Calculated results with some random noise added

Crystal, Symmetry, Case, Theory, Remark, Result
zinc-blende GaAs, -, Se at a site normally held by As and substitutional N on the As site side by side, approximate HSE06, the host may rearrange around N_As–Se_As(-1), position of the +1/-1 level above the VBM 1.37 eV
α-quartz SiO2, -, O vacancy, approximate HSE06, at or just beyond a band edge in HSE06, (-1/-2) level measured from the valence band maximum 8.51 eV
wurtzite AlN, -, Zr on Al's site next to a vacancy of N, approximate HSE06, -, ε(+2/+1) referenced to the valence band edge 2.06 eV
"crystalline InGaZnO4, with Ga and Zn ordered in rows", -, substitutional N on the O sublattice next to a vacant In site, approximate HSE06, N_O–v_In(+4) may not be converged; N_O–v_In(+2) may not be converged, +4/+2 ionization level above the VBM 1.38 eV
monoclinic ZrO2, P21/c, substitutional nitrogen on the oxygen sublattice, approximate HSE06, -, transition level for +2/-1 relative to the VBM 1.78 eV
polar orthorhombic HfO2, Pca21, C on O's site next to Si on Hf's site, approximate HSE06, -, "+1/-2 level, VBM-referenced 3.78 eV"
monoclinic Ga2O3, -, nearest-neighbor pair of substitutional N on the O sublattice and a Fe_Ga substitution, approximate HSE06, the host may rearrange around Fe_Ga–N_O(+4); Fe_Ga–N_O(+4) may not be converged; Fe_Ga–N_O(+2) has rearranged away from the named sites; the host may rearrange around Fe_Ga–N_O(+2), location of ε(+4/+2) above the valence band edge 1 eV
4H-SiC, -, complex of substitutional Ti on the Si sublattice and a vacant C site, approximate HSE06, -, ε(+2/+1) above the valence band maximum 0.9 eV
A-type La2O3, -, one H atom in an interstitial position next to Ge on the La sublattice, approximate HSE06, the host may rearrange around Ge_La–H_i(0); the host may rearrange around Ge_La–H_i(-2), ε(0/-2) referenced to the valence band edge 4.21 eV
"Hf0.5Zr0.5O2 in hafnia's polar orthorhombic form, with Hf and Zr in alternate (001) planes", -, Sc_Hf-H_i complex, approximate HSE06, -, (0/-2) level measured from the valence band maximum 3.82 eV
B1 MgO, -, Na replacing a Mg atom paired with a V_Mg vacancy, approximate HSE06, -, -1/-2 ionization level above the VBM 1.13 eV
wurtzite GaN, -, C on Ga's site next to Mn on Ga's site, approximate HSE06, -, transition level above valence band (+1/0) 0.87 eV